compound & space group & theory & remark & result \\
\hline
Ag6 Ca3 Ge2 S8 Se4 Sn1 & P2₁/m & ML-DFT (r2SCAN) & - & shear elastic modulus 15.7 GPa \\
Bi1 Rh3 (112) & P4/nmm & ML-DFT (r2SCAN) & - & surface formation energy 1.14 J m-2 \\
fcc Pt(111)/tetragonal BaHfN₂(001) interface & - & ML-r2SCAN+rVV10 with HSE06 band edges & this method failed a lab check & n-SBH 1.54 eV \\
crystalline Mo₃ScN₄ gate on amorphous HfO₂ & - & ML-DFT (r2SCAN) & a learned potential made the glass & work per unit area to separate the interface without relaxation 2.17 J m-2 \\